Machine-learning estimates, not calculations

We ran ML-predicted hybrid DFT (HSE06) on the Li<sub>Ga</sub>–Se<sub>As</sub> pair in zinc-blende gallium monoarsenide (space group F-43m) and found that its pair binding energy for Li<sub>Ga</sub><sup>2-</sup> + Se<sub>As</sub><sup>+</sup> -> (Li<sub>Ga</sub>–Se<sub>As</sub>)<sup>-</sup> (positive means attraction) is 1.08 eV.

When Ca on Hf's site next to Ca on Hf's site in HfO2 (space group Pca21) is calculated with ML-hybrid DFT (HSE06), the pair binding energy for Ca<sub>Hf</sub><sup>0</sup> + Ca<sub>Hf</sub><sup>0</sup> + h⁺ -> (Ca<sub>Hf</sub>–Ca<sub>Hf</sub>)<sup>+</sup> (positive means attraction) is 0.92 eV.

When the C<sub>Se</sub>–N<sub>Se</sub> pair in 2H-tungsten(IV) selenide (space group P6<sub>3</sub>/mmc) is calculated with ML-predicted hybrid DFT (HSE06), the pair binding energy for neutral pair from neutral constituents (positive means attraction) is 0.34 eV.

We ran ML-hybrid DFT (HSE06) on the Sn<sub>Ge</sub>–K<sub>i</sub> pair in germanium-I and found that its pair binding energy for Sn<sub>Ge</sub><sup>0</sup> + K<sub>i</sub><sup>+</sup> -> (Sn<sub>Ge</sub>–K<sub>i</sub>)<sup>+</sup> (positive means attraction) is 0.06 eV.

When Na on Al's site next to S on O's site in α-Al2O3 (space group R-3c) is calculated with estimated hybrid DFT (HSE06), the pair binding energy for Na<sub>Al</sub><sup>+</sup> + S<sub>O</sub><sup>3+</sup> -> (Na<sub>Al</sub>–S<sub>O</sub>)<sup>4+</sup> (positive means attraction) is 5.21 eV.

We ran surrogate hybrid DFT (HSE06) on the Ge<sub>C</sub>–O<sub>i</sub> pair in cubic diamond (carbon) and found that its pair binding energy for E<sub>F</sub> at the CBM (positive means attraction) is 0.66 eV.

We ran ML-predicted hybrid DFT (HSE06) on interstitial Mn next to interstitial Na in wurtzite ZnO (space group P63mc) and found that its pair binding energy for Mn<sub>i</sub><sup>2+</sup> + Na<sub>i</sub><sup>+</sup> -> (Mn<sub>i</sub>–Na<sub>i</sub>)<sup>3+</sup> (positive means attraction) is -0.77 eV.

When the Ge<sub>In</sub>–Na<sub>In</sub> pair in bixbyite diindium trioxide is calculated with surrogate hybrid DFT (HSE06), the pair binding energy for Ge<sub>In</sub><sup>+</sup> + Na<sub>In</sub><sup>0</sup> -> (Ge<sub>In</sub>–Na<sub>In</sub>)<sup>+</sup> (positive means attraction) is 0.58 eV.

When the Mg<sub>Zr</sub>–W<sub>Zr</sub> pair in monoclinic zirconium(IV) oxide (space group P2<sub>1</sub>/c) is calculated with ML-hybrid DFT (HSE06), the pair binding energy for Mg<sub>Zr</sub><sup>2-</sup> + W<sub>Zr</sub><sup>0</sup> -> (Mg<sub>Zr</sub>–W<sub>Zr</sub>)<sup>2-</sup> (positive means attraction) is 0.13 eV.

When the Te<sub>N</sub>–Li<sub>i</sub> pair in w-aluminium nitride is calculated with estimated hybrid DFT (HSE06), the pair binding energy for Te<sub>N</sub><sup>2+</sup> + Li<sub>i</sub><sup>+</sup> -> (Te<sub>N</sub>–Li<sub>i</sub>)<sup>3+</sup> (positive means attraction) is -0.64 eV.

We ran ML-hybrid DFT (HSE06) on Ag on Zr's site next to interstitial Na in HfZrO4 (space group Pc) (an ordered alloy) and found that its pair binding energy for Ag<sub>Zr</sub><sup>-</sup> + Na<sub>i</sub><sup>+</sup> -> (Ag<sub>Zr</sub>–Na<sub>i</sub>)<sup>0</sup> (positive means attraction) is 0.76 eV.

When Sr on Ga's site next to Zn on Ga's site in zinc-blende GaP (space group F-43m) is calculated with surrogate hybrid DFT (HSE06), the pair binding energy for E<sub>F</sub> at the CBM (positive means attraction) is -0.28 eV.

When Sn on Ga's site next to interstitial Mn in wurtzite GaN (space group P63mc) is calculated with estimated hybrid DFT (HSE06), the pair binding energy for neutral pair from neutral constituents (positive means attraction) is 0.1 eV.

When the Sb<sub>Sn</sub>–N<sub>i</sub> pair in rutile tin(IV) oxide is calculated with ML-predicted hybrid DFT (HSE06), the pair binding energy for Sb<sub>Sn</sub><sup>+</sup> + N<sub>i</sub><sup>2+</sup> -> (Sb<sub>Sn</sub>–N<sub>i</sub>)<sup>3+</sup> (positive means attraction) is -0.8 eV.

We ran ML-predicted hybrid DFT (HSE06) on Ta on Si's site next to interstitial Mn in beta-Si3N4 (space group P63/m) and found that its pair binding energy for Ta<sub>Si</sub><sup>-</sup> + Mn<sub>i</sub><sup>0</sup> -> (Ta<sub>Si</sub>–Mn<sub>i</sub>)<sup>-</sup> (positive means attraction) is 1.44 eV.

We ran surrogate hybrid DFT (HSE06) on the Ga<sub>Si</sub>–Sr<sub>Si</sub> pair in quartz (silicon(IV) oxide) (space group P3<sub>2</sub>21) and found that its pair binding energy for neutral pair from neutral constituents (positive means attraction) is 1.95 eV.